# Properties predicted by machine learning for known or invented materials

We ran ML-r2SCAN+rVV10 on Zr4Zn3In8SiBi3(111) surface [P2/c] and found that its surface energy is 0.9 J/m2.
We ran ML-r²SCAN on EuGd3S4(001) surface [Pmmm] and found that its surface energy is 0.7 J/m2.
We ran ML-r2SCAN+rVV10 on SrBeCuPbF8(10-13) surface [P6_3/mmc] and found that its surface energy is 0.6 J/m2.
We ran ML-r²SCAN on the (22-1) surface of Fe6GeSi2 [C2/m] and found that its surface energy is 1.7 J/m2.